Estimates for ideal, clean interfaces

crystal; method; remark; interface separation energy [J m⁻²]
Ga(010) on a Mo-terminated Mo3Si(110) (A15 type) substrate; surrogate r2SCAN+rVV10; this method has passed no lab check, and failed one on pairs that react; 4.3